ML estimates for real and hypothetical materials (not calculations):

ML-r2SCAN shifted to the HSE06 gap run on Be2(SbO3)I [P21] finished: double refraction at long wavelengths = 0.12
ML-r2SCAN shifted to the HSE06 gap run on Rb₂PrPbF₆ [#87] finished: double refraction at long wavelengths = 0.05
ML-r2SCAN+rVV10 shifted to the HSE06 gap run on CH₇P₅O₃ [#2] finished: double refraction at long wavelengths = 0.15
ML-r2SCAN+rVV10 shifted to the HSE06 gap run on Tl2HgGe2Cl6 [R-3] finished: double refraction at long wavelengths = 0.07
ML-r2SCAN+U shifted to the HSE06 gap run on GaVO₃ [#194] finished: double refraction at long wavelengths = 0.06
ML-r2SCAN+rVV10 shifted to the HSE06 gap run on InSi₂Sb [#92] finished: double refraction at long wavelengths = 0.07
ML-r2SCAN+rVV10 shifted to the HSE06 gap run on BaGeTe2 [P4/mmm] finished: double refraction at long wavelengths = 0.4
ML-r2SCAN shifted to the HSE06 gap run on NiPo(BO₃)₂ [#148] finished: double refraction at long wavelengths = 0.11